# Output of a DFT surrogate for possibly hypothetical materials

Calculations on orthorhombic MgB₄(101) with a cubic K₂O(110) overlayer with ML-r²SCAN+rVV10 with HSE06 band edges yield a valence band offset ΔE_v (positive if lower in MgB₄) of -2.82 eV.

With ML-r²SCAN, we obtain for the (10-11) surface of MgY11B24 [R-3m] a γ_surf of 2.03 J/m2.

Calculations on the AlHf₄Pd (001) surface [I422] with an ML model of the study of adsorption in HSE06 (starting from r²SCAN's structures) yield a ΔE_ads(CO) at the HSE06 level of -3.44 eV.

Calculations on Rh(111)/ilmenite-type ZnTiO₃(101̄4) with ML-r²SCAN+rVV10 with HSE06 band edges yield an n-type Schottky barrier height of 1.75 eV.

Calculations on YIn on Cd2SeTe(001) with ML-r²SCAN yield an interface energy E_int of -1.34 J/m2.

With ML-r²SCAN, we obtain for the AsCaFMg (101) surface [P4/nmm] (from the bulk band edges) an ionisation energy of 3.84 eV.

With ML-r²SCAN, we obtain for Al₁₀Fe₄NbSn [P1] a bare plasma frequency ω_pl of 1.75 eV.

Calculations on trigonal Er₂O₂Se(011̄1) on an orthorhombic YBO₃(100) substrate with ML-r²SCAN+rVV10 (remark: this method failed a lab check) yield a work of separation (WoS) of 1.15 J/m2.

With ML-r²SCAN+rVV10 with HSE06 band edges, we obtain for tetragonal NbP(103)/monoclinic Nb₂O₅(100) (remark: this method failed a lab check) an n-type Schottky barrier height of 0.44 eV.

Calculations on Eu vacancy (V_Eu) diffusion in Eu₂Se₄Si [P2₁/m] (ion charge: 2, path: the easiest) with ML-r²SCAN on a learned potential's paths yield an E_m of 1.07 eV.

With ML-r²SCAN+U, we obtain for CoO₈P₂Ti [Pma2] a CBM effective mass of 14.2 m_0.

Calculations on Hf on O's site in Eu2Hf2O7 [Fd-3m] with ML-HSE06 (remark: further charges may be stable) yield a (+/0) donor level above the valence band of 3.04 eV.

Calculations on the IK₃O₅ (112) surface [P4/nmm] with ML-r²SCAN yield a γ_surf of 0.39 J/m2.

Calculations on AlCa₂LaO₅ [Cmc2₁] with ML-HSE06 yield a high-frequency dielectric constant ε_∞ of 3.47.

With ML-r²SCAN, we obtain for HfOSi [P4/nmm] a bulk modulus of 188 GPa.

Calculations on the junction between Ga₀.₇₅In₀.₂₅Sb and GaSb₀.₅As₀.₅, (001) orientation, at the in-plane lattice constant of InP with ML-HSE06+SOC (remark: this method failed a lab check) yield a conduction band offset ΔE_c (positive if lower in In₀.₂₅Ga₀.₇₅Sb) of -0.23 eV.